{"compound": "trigonal CuRu2O6", "space_group": "P321, no. 150", "system": "(10-10) slab", "method": "ML-r2SCAN meta-GGA", "work function Φ [eV]": 6.1}
{"compound": "monoclinic LiSbP2O7", "space_group": "C2, no. 5", "method": "ML-r2SCAN meta-GGA", "static εr": 18}